Estimates, from a fitted model

For each compound: ML-estimated C44 [GPa]; ML-estimated Debye characteristic temperature [kelvins]
Ta2SiNi5: 120, 370
Zn0.02Rh0.98 (Fm-3m): 182, 490
ZrSi2P2: 65, 510
Al2Pb2O7: 89, 440
Al23Mn23Sn54: 39.5, 280
K0.2Li0.8F: 30.9, 540
GdV2: 21.6, 220
Tl3Hg6Te2AsSe7: 10.4, 120
MgP2Pb3O9: 41.9, 320
Zn2Ge0.99Si0.01: 40.1, 320
LaCu: 17.0, 170
LiCd2I5: 7.9, 120
Tc3As7: 105, 430
Mg0.96Mn0.04O2H2: 22.3, 570
Re3Ge: 93, 290
Co0.95Mn0.05O2H2: 28.8, 440